Machine-learning estimates for real and hypothetical materials (not calculations)

With ML-DFT (r2SCAN), we obtain for amorphous Si59Co41 oxide (remark: a learned potential made the glass) a static relative permittivity of 5.97.
Calculations on amorphous niobium aluminum zirconium oxide (Nb0.82Al0.09Zr0.09O2.365) with ML-DFT (r2SCAN) (remark: a learned potential made the glass) yield a static relative permittivity of 21.4.
With ML-DFT (r2SCAN), we obtain for amorphous silicon zinc oxide (Zn/(Si+Zn) = 0.26) (remark: a learned potential made the glass) a static relative permittivity of 5.26.
Calculations on amorphous B45Sr29Al17Si9 oxynitride with 42% N with ML-DFT (r2SCAN) (remark: a learned potential made the glass) yield a static relative permittivity of 8.8.
With ML-DFT (r2SCAN), we obtain for a-ZrHfON (34.4 at.% Zr, 6.5 at.% Hf, 13.6 at.% O and 45.5 at.% N) (remark: a learned potential made the glass) a static relative permittivity of 30.1.
With ML-DFT (r2SCAN), we obtain for amorphous Y78Si22 oxide (remark: a learned potential made the glass) a static relative permittivity of 15.4.
With ML-DFT (r2SCAN), we obtain for amorphous potassium silicon oxide (Si/(K+Si) = 0.3) (remark: a learned potential made the glass) a static relative permittivity of 7.6.
With ML-DFT (r2SCAN), we obtain for a-N-Hf-H-C (24 at.% Hf, 10 at.% H and 8 at.% C, balance N, ρ = 2.658 g/cm³) (remark: a learned potential made the glass) a static relative permittivity of 17.2.
With ML-DFT (r2SCAN), we obtain for amorphous Ni84Zr16 oxide (remark: a learned potential made the glass) a static relative permittivity of 14.7.
With ML-DFT (r2SCAN), we obtain for amorphous hafnium tungsten strontium silicon oxide (W/(Hf+W+Sr+Si) = 0.34, Sr/(Hf+W+Sr+Si) = 0.21, Si/(Hf+W+Sr+Si) = 0.04) (remark: a learned potential made the glass) a static relative permittivity of 12.5.
Calculations on amorphous P62Sn38 oxide with ML-DFT (r2SCAN) (remark: a learned potential made the glass) yield a static relative permittivity of 7.5.
With ML-DFT (r2SCAN), we obtain for a-Te-Si-Se (27 at.% Si and 23 at.% Se, balance Te) (remark: a learned potential made the glass) a static relative permittivity of 9.9.